Values estimated by a neural network (not simulated directly):

* C18H46F2N2O2Si2 (No. 2): ML-r2SCAN+rVV10 mean electron mass 1.50 electron masses
* Mg4AlSbTe4 (No. 82): ML-r2SCAN+rVV10 mean electron mass 0.38 electron masses
* Cs2RbInO3 (No. 12): ML-r2SCAN+rVV10 mean electron mass 0.40 electron masses
* ScGa3O6 (No. 2): ML-DFT-r2SCAN mean electron mass 0.35 electron masses
* Sr2MgSbAs (No. 36): ML-r2SCAN+rVV10, without spin-orbit coupling, over all directions mean electron mass 0.35 electron masses
* CsAcAgPtF9 (No. 2): ML-DFT-r2SCAN mean electron mass 7.3 electron masses
* CdBrCl (No. 160), carriers: electrons: ML-HSE06 with spin-orbit coupling where it matters, over all directions mean electron mass 0.34 electron masses
* Sc2ZrS5 (No. 62): ML-DFT-r2SCAN mean electron mass 1.13 electron masses
* MgBeSiO(BO3)2 (No. 146): ML-DFT-r2SCAN mean electron mass 0.60 electron masses
* ZnH16C12I2N10 (No. 33): ML-r2SCAN+rVV10 mean electron mass 7.3 electron masses
* C12H22I2MgN10O6 (P-1): ML-r2SCAN+rVV10 mean electron mass 8.7 electron masses
* SbInGeO6 (P42nm): ML-DFT-r2SCAN mean electron mass 0.231 electron masses